{"formula": "MgSn(AlO3)2", "sg": "#148", "xc": "ML-DFT (r2SCAN)", "vibrational free energy at 50 K [meV atom⁻¹]": 81.5}
{"formula": "TlCuH3", "sg": "#140", "xc": "ML-r²SCAN shifted to the HSE06 gap", "RI at 589 nm (along c)": 3.08}
{"formula": "MgSb2O4", "sg": "#135", "case": "substitutional vanadium on the Mg site", "xc": "ML-hybrid DFT (HSE06)", "remark": "further charges may be stable", "donor ionization energy (0/+1) [eV]": 0.95}
{"formula": "Cs2Ca3Ga6CuI29", "sg": "#6", "xc": "ML-r²SCAN+rVV10", "hole mass parallel to the c-axis [m0]": 4.1}
{"formula": "LaFe3Co4O12", "sg": "#141", "xc": "ML-r²SCAN+U", "characteristic Debye temperature Θ [K]": 633}
{"formula": "Na4Tm5HfOs2O16", "sg": "P1", "xc": "ML-DFT (r2SCAN)", "ΔE to next CB (same spin) [eV]": 0.08}
{"formula": "Fe7GaBe4", "sg": "#164", "xc": "ML-DFT (r2SCAN)", "LSPR quality factor −ε′/ε″ (λ = 633 nm)": 0.24}
{"formula": "CeSc3(BO3)4 (cerium scandium borate)", "sg": "#155", "xc": "ML-r²SCAN+U", "vibrational free energy at 1000 K [meV atom⁻¹]": -138}
{"formula": "C2/m As2Te3(100) on Immm K2PtS2(001)", "xc": "ML-r²SCAN+rVV10", "interfacial dipole [eV]": 2.06}
{"formula": "Zr3Ru2OsB3", "sg": "#10", "xc": "ML-DFT (r2SCAN)", "spin-orbit-corrected formation energy per atom [eV/atom]": -0.76}
{"formula": "ordered BeTe0.5Se0.5", "sg": "#122", "xc": "ML-DFT (r2SCAN)", "ab-plane effective electron mass [m0]": 0.35}
{"formula": "BaNiTeO6", "sg": "P312", "xc": "ML-r²SCAN+U", "total infrared intensity [km/mol]": 5084}
{"formula": "Ga3Ag4HgSb3P12", "sg": "#2", "xc": "ML-hybrid DFT (HSE06)", "ρ_calc [g/cm3]": 5.18}
{"formula": "AgGaZrS4", "sg": "#74", "case": "at 300 K", "xc": "ML-DFT (r2SCAN)", "κ_ph with boundary scattering for 100 nm grains [W/m-K]": 1.07}
{"formula": "GaNbF6", "sg": "#148", "xc": "ML-r²SCAN+U and HSE06", "n_max − n_min": 0.021}
{"formula": "ZrTi2Zn3N6", "sg": "#186", "case": "at 300 K", "xc": "ML-DFT (r2SCAN)", "median heat-carrier lifetime [ps]": 6.0}